# ML estimates for real and hypothetical materials (not calculations)

compound & symmetry & theory & remark & result \\
\hline
Ge$_{0.36}$Te$_{0.26}$Se$_{0.38}$ glass & - & ML-r2SCAN with HSE06's shift & a learned potential made the glass; this method failed a lab check & estimated Tauc gap 0.86 eV \\
rhodium silicide/4H-SiC (0001) metal-semiconductor junction & - & ML-r2SCAN with HSE06 band edges & this method failed a lab check & Schottky barrier height for electrons 1.62 eV \\
Pt(111) on Ta-ended Ta2N(0001) (ε-Fe2N structure) & - & ML-r2SCAN+rVV10 & this method failed a lab check & interface separation energy 6.21 J/m2 \\
trigonal VAlBaF$_{6}$ & No. 156 & ML-r2SCAN+U & without LO-TO splitting & ω$_{max}$(Γ) 624 cm-1 \\
Si$_{0.55}$La$_{0.41}$Y$_{0.04}$O$_{1.775}$ glass & - & ML-r²SCAN & a learned potential made the glass & energy of formation per atom -3.33 eV atom⁻¹ \\
As$_{0.45}$S$_{0.55}$ glass & - & ML-HSE & a learned potential made the glass & estimated band gap excluding tail states 2.58 eV \\
monolayer arsenene supported on magnesium (0001) & - & ML-r2SCAN+rVV10 with HSE06 band edges & this method failed a lab check & Schottky barrier height for electrons 0.56 eV \\
monoclinic W$_{4}$CoTi$_{5}$Ta$_{2}$ & No. 11 & ML-r²SCAN & - & bulk elastic modulus 189 GPa \\
(210)-oriented orthorhombic Ni$_{2}$P surface & No. 62 & ML-r²SCAN & - & work function φ 5.02 eV \\
Y2Si & Pnma & ML-r2SCAN, quasi-harmonic to first order & - & mean linear thermal expansion coefficient at 300 K from r2SCAN 9.8 ppm/°C \\
rhombohedral Rh$_{38}$PtSn$_{23}$MnZr & No. 148 & ML-r²SCAN & - & plasma frequency ω$_{p}$ 2.25 eV \\
tetragonal AgZr$_{4}$Sc$_{5}$ & No. 123 & ML-r²SCAN & - & plasma frequency ω$_{p}$ 2.96 eV \\